Surrogate-model predictions

Calculations on vacancy-assisted diffusion of substitutional H on Si sites in 4H-SiC (charge state +1) with surrogate HSE06 yield a migration barrier of 4.52 eV.

Calculations on vacancy-assisted diffusion of substitutional S on O sites in bixbyite Y2O3 (charge state 0) with estimated HSE06 yield a migration barrier of 2.93 eV.

With estimated r2SCAN, we obtain for W migration by the interstitial mechanism in HfO2 (space group Pca21) (polar orthorhombic, charge +4) a migration barrier of 2.66 eV.